Surrogate-model predictions

Pd (100) on top of In (110); estimated r2SCAN+rVV10; work of separation (WoS): 3.5 J m-2
TiAl(101) on GeO2(0001) (quartz structure); estimated r2SCAN+rVV10 (remark: this method failed a lab check: a work of adhesion's change between two substrates); interfacial cleavage energy: 1.3 J m-2
P63/mmc Ti(0001) on Pm-3m TbZn(100); estimated r2SCAN+rVV10; work of separation (WoS): 3.4 J m-2
W2B (101) on top of Ti2InN (0001); estimated r2SCAN+rVV10; work of separation (WoS): 5.4 J m-2
PrScO3 (100) on top of ZnSe (110); estimated r2SCAN+rVV10; work of separation (WoS): 1.2 J m-2
TiW (111) [bcc (111)] on top of K2S (111); estimated r2SCAN+rVV10 (remark: this method failed a lab check: work of separation); work of separation (WoS): 0.8 J m-2
ZrO2 (111) (baddeleyite type)–V (110) interface; estimated r2SCAN+rVV10 (remark: this method failed a lab check: a work of adhesion's change between two substrates); interfacial cleavage energy: 2.5 J m-2
Fm-3m Ac(110) on F-43m YNiBi(110); estimated r2SCAN+rVV10 (remark: this method failed a lab check: work of separation); work of separation (WoS): 1.7 J m-2
LaBi (100) on top of BaSnF6 (11-20); estimated r2SCAN+rVV10 (remark: this method failed a lab check: work of separation); work of separation (WoS): 0.6 J m-2
Fm-3m Ag(111) on Pm-3m TmIn3(111); estimated r2SCAN+rVV10; work of separation (WoS): 1.8 J m-2
Pt6Si5 (001) on top of ZnTe (110); estimated r2SCAN+rVV10 (remark: this method failed a lab check: work of separation); work of separation (WoS): 1.2 J m-2
Bi3Se4 (0001) on top of Ti5Si3 (0001); estimated r2SCAN+rVV10; work of separation (WoS): 3 J m-2
Fm-3m Cu(100) on F-43m CdSe(110); estimated r2SCAN+rVV10 (remark: this method failed a lab check: work of separation); work of separation (WoS): 1.3 J m-2
CaHBr (001) on top of AlGaAs2 (112) [zincblende (110)]; estimated r2SCAN+rVV10; work of separation (WoS): 0.2 J m-2
N-terminated antiperovskite-type Ti3AlN (001)–Pd (001) interface; estimated r2SCAN+rVV10 (remark: this method has passed no lab check, and failed one on pairs that react); interfacial cleavage energy: 4.1 J m-2
TiO2 (101) (P42/mnm) on top of NdGaO3 (110); estimated r2SCAN+rVV10; work of separation (WoS): 1.9 J m-2
Y2C (10-14) on top of Ti2GaC (0001); estimated r2SCAN+rVV10; work of separation (WoS): 2.7 J m-2
BaWO4 (001) on top of Sr3Sn2O7 (100); estimated r2SCAN+rVV10; work of separation (WoS): 0.9 J m-2
FeRh (110) on top of Au (111); estimated r2SCAN+rVV10; work of separation (WoS): 3 J m-2
Be2C (111) on top of TlCl (110); estimated r2SCAN+rVV10; work of separation (WoS): 0.5 J m-2
Pm-3n Nb3Ge(111) on Im-3m K(110); estimated r2SCAN+rVV10; work of separation (WoS): 0.9 J m-2
LuRh2 (100) on top of LaCuO3 (01-12); estimated r2SCAN+rVV10; work of separation (WoS): 5.6 J m-2
ZrIr3 (111) on top of Nb4AlC3 (0001); estimated r2SCAN+rVV10; work of separation (WoS): 5.3 J m-2
YPt3 (110) on top of AuI (001); estimated r2SCAN+rVV10 (remark: this method failed a lab check: work of separation); work of separation (WoS): 1.1 J m-2